Estimates, from a fitted model

Columns: ML-estimated total thermal conductivity [W/(cm K)]; ML-estimated highest phonon frequency [cm⁻¹]; ML-estimated shear modulus [GPa]; ML-estimated formation enthalpy [eV/atom]; ML-estimated melting point [K]
ruthenium phosphide (RuP3) | 0.22, 510, 117, -0.58, 1697
Na2O3Zr | 0.042, 568, 56, -2.88, 1874
cesium iron sulfide (CsFe3S3) | 0.016, 409, 15.6, -0.80, 1215
NaYbCS3F2 | 0.018, 1115, 17.6, -1.89, 974
Zn4GdB3O10 | 0.027, 1231, 44.5, -2.49, 1475
Nd3Sc5O12 | 0.039, 685, 86, -3.90, 2427
HLuOSe | 0.025, 1960, 28.3, -2.11, 1238
Os5Si1.92Ge0.08 | 0.10, 408, 124, -0.15, 2207
hafnium ruthenium antimonide (Hf3Ru3Sb4) | 0.031, 244, 65, -0.62, 1968
terbium thulium zirconium antimonide (Tb0.4Tm0.6ZrSb) | 0.10, 200, 40.0, -0.92, 2116
Hf10Ge6B | 0.12, 383, 93, -0.79, 2393
CsBaCl3 | 0.008, 188, 9.7, -2.70, 1071
tin magnesium phosphide (SnMgP2) | 0.078, 370, 28.4, -0.42, 1190
HoTl4AsSe5 | 0.0032, 229, 11.3, -0.70, 857
Tl9Ge12SbTe9Se9 | 0.0044, 230, 11.5, -0.27, 747
Al3As3H2Ge4O18 | 0.027, 1565, 41.2, -2.09, 1071